Estimates, from a fitted model

For each compound: ML-estimated formation enthalpy [eV/atom]; ML-estimated compression modulus [GPa]; ML-estimated volume per atom [Å^3]; ML-estimated thermal conductivity [W/(m K)]
Sb$_{8}$S$_{9}$ | -0.28 26.5 25 1.4
Ca2Fe2SiO7 | -2.69 133 12.0 3.8
OsBr$_{4}$ | -0.31 13.0 29 1.4
TiSiNi$_{2}$ (space group Fm$\bar{3}$m, #225) | -0.66 181 12.1 11
H4IrO4 | -0.89 39.6 8.8 2.9
W$_{2}$Cs$_{2}$Se$_{5}$ | -0.85 18.5 31 1.1
NaS$_{3}$ | -0.56 15.6 23 1.6
Ba$_{2}$Rb$_{2}$TeBr$_{10}$ | -1.67 14.2 36 0.34
La0.15Y0.85H1.9 | -0.75 78 12.5 34
SrFeSi$_{2}$O$_{6}$ | -2.95 108 12.0 3.1
Nb$_{2}$Hf | -0.05 140 19.5 17
BaHfV2O8 | -2.98 56 15.9 2.9
Al$_{3}$Hf$_{5}$ | -0.37 117 19.9 10
WTiNa$_{2}$O$_{6}$ | -2.58 121 11.5 2.6
Ni$_{2}$CuCd | -0.01 132 13.1 90
NaMn2O2 | -1.81 89 12.3 4.7
PdSrF$_{4}$ | -2.86 66 15.3 2.3
Zn$_{2}$Rb$_{3}$H$_{7}$ | -0.28 14.6 18.2 1.4
NiFeTe$_{2}$ | -0.23 56 19.5 8
Fe$_{3}$Te$_{4}$ | -0.16 31.8 21 3.4
Mn$_{4}$N$_{3}$ (space group R$\bar{3}$m, #166) | -0.42 146 10.1 16
BaCsN | -0.43 20.2 33 1.1
Gd2NiO4 | -3.02 149 12.4 3.0
Ga$_{3}$Co$_{5}$ | -0.22 168 12.0 16
SmCl2O6 | -1.00 32.2 15.2 1.8
Ir$_{3}$Bi$_{14}$ | -0.03 50 29 3.7
CuBS | -0.24 85 13.6 5.5
BiBa$_{2}$ | -0.93 26.4 43 0.76
YGe$_{3}$ | -0.53 78 19.8 20
O$_{7}$As$_{4}$ | -1.37 21.0 15.2 2.5
Mn$_{4}$C$_{0.032}$N$_{0.768}$ | -0.18 141 11.8 11
Ag$_{3}$In$_{7}$ | -0.06 57 23 60